Approximate values from a learned model for real and hypothetical materials (not simulated directly)

Crystal, Symmetry, Case, Theory, Remark, Result
Mg4Ta2WO12, "R-3, rhombohedral", -, ML-DFT-r2SCAN, -, high-frequency dielectric constant ε∞ (r2SCAN) 4.40
ZrNbIr6, P4/mmm, (104) surface, ML-DFT-PBEsol, -, E_vac − EF 4.93 eV
Ag2P3, "C2/m, monoclinic", C_P center, ML-r2SCAN with HSE06 band edges, further charges may be stable, charge-state transition level (0/1-) referenced to the VBM 0.15 eV
Ti3Fe4Sn, "Im-3m, cubic", -, ML-DFT-PBEsol, -, shear elastic modulus 112 GPa
Zr2CuAs, Amm2, -, ML-DFT-r2SCAN, -, plasma energy ħω_p 3.79 eV
Pm-3n Nb3Sn(100) on Cmcm La3TaO7(100), -, -, ML-r2SCAN+rVV10 with HSE06 band edges, this method failed a lab check, Schottky barrier Φn 1.00 eV
zinc blende-structured silicon carbide (110)/molybdenum (110) interface, -, -, ML-r2SCAN+rVV10, this method failed a lab check, ideal work of separation 4.13 J/m²
Bi3YO6 (10-1) surface, "P2/m, monoclinic", -, ML-DFT-r2SCAN, -, IP 4.78 eV